Predictions of a model fitted to DFT (not simulated directly)

monoclinic magnesium molybdate [No. 12], Ru_{Mg}
functional: ML-r2SCAN with HSE06 band edges
remark: further charges may be stable
(+/0) donor level above the valence band: 3.34 eV